Source of all values: a machine-learned model estimating the named method's output, not calculations or measurements. Some random noise has been added.

For S on a host lattice site at the Si(001) face beneath a layer of TiB (remark: an idealized interface), surrogate r2SCAN gives the segregation energy (energy change on moving the dopant from inside the semiconductor to its most stable interface site) as -2.6 eV.
Our surrogate r2SCAN+rVV10 estimate of the relaxed film-substrate work of separation for the Au(001)-on-TiN(001) (rock salt structure) interface carrying an amount of C equivalent to 0.90 ML (remark: this method has passed no lab check, and failed one on pairs that react) is 0.38 J/m2.
We consider Ca occupying one Si site next to Sc on a host lattice site in Si, for which the surrogate HSE06 neutral-pair binding energy is about 2.9 eV.
The value we adopt for the surrogate r2SCAN segregation energy (dopant energy at the best interface site minus that inside the semiconductor) of interstitial F at the plane of contact between Ti2In5 and Si(001) (remark: an idealized interface) is about -2.48 eV.
As for interstitial vanadium immediately neighbouring a single O atom replacing Ge in SiGe, ordered as zinc blende (the real alloy is random), the neutral binding energy (referenced to the two isolated neutral defects, positive if pairing is favoured) with surrogate HSE06 comes out at 2.78 eV.
